Surrogate-model predictions

Q: What does estimated r²SCAN+rVV10 give for Fd-3m LaRh2(110) on Fm-3m CoSi2(110)?
A: The interfacial work of separation is 3.87 J/m^2.

Q: What does estimated r²SCAN+rVV10 give for the P3121 IrGe4(0001)/Pm-3m SrHg(111) interface?
A: The interfacial work of separation is 2.01 J/m^2.

Task: estimate the estimated r²SCAN+rVV10 result for the P6/mmm YbSi2(10-11)/P-3m1 ZrSe2(0001) interface (remark: this method failed a lab check: work of separation).
Answer: interfacial work of separation 0.66 J/m^2

Task: estimate the estimated r²SCAN+rVV10 result for the P43212 Cu2S(101)/Fm-3m LiBr(100) interface.
Answer: interfacial work of separation 0.34 J/m^2

Q: What does estimated r²SCAN+rVV10 give for the CuZn(110)/polar orthorhombic hafnia-type ZrO2(210) interface (remark: this method failed a lab check: a work of adhesion's change between two substrates)?
A: The interfacial work of separation is 0.99 J/m^2.

Q: What does estimated r²SCAN+rVV10 give for the Pm-3m MgAu(110)/Fd-3m CoAl2O4(110) interface (remark: this method failed a lab check: work of separation)?
A: The interfacial work of separation is 1.51 J/m^2.

Q: What does estimated r²SCAN+rVV10 give for Fm-3m ThN(100) on P4/mmm NbRu(110)?
A: The interfacial work of separation is 2.63 J/m^2.

Q: What does estimated r²SCAN+rVV10 give for the I4/mmm In(001)/P63/mmc Pt2Si3(10-10) interface?
A: The interfacial work of separation is 1.41 J/m^2.

Task: estimate the estimated r²SCAN+rVV10 result for Imm2 Cu2SnTe3(010) on Pm-3m RuAl(111).
Answer: interfacial work of separation 2.71 J/m^2

Task: estimate the estimated r²SCAN+rVV10 result for the P-4m2 AlInAs2(100) [zincblende (110)]/Pnma CaZrO3(001) interface.
Answer: interfacial work of separation 1.82 J/m^2

Task: estimate the estimated r²SCAN+rVV10 result for P4/nmm LaOF(100) on Fm-3m KBr(110).
Answer: interfacial work of separation 0.42 J/m^2

Task: estimate the estimated r²SCAN+rVV10 result for the P-3m1 SnSe2(0001)/P-1 HfZrO4(101) [baddeleyite (-101)] interface.
Answer: interfacial work of separation 0.44 J/m^2